ML-PBEsol+U predicts that La8PtUTa6O32 (P1) has a largest longitudinal e of 0.9 C/m². ML-r²SCAN+rVV10 and r²SCAN predicts that Zn3Al2S6 (R3) has a largest longitudinal e of 0.2 C/m². ML-r²SCAN predicts that Bi2OTe2 (Cmc21) has a largest longitudinal e of 1.7 C/m². ML-r²SCAN predicts that Cu3TaSe2S2 (Cmm2) has a largest longitudinal e of 0.2 C/m².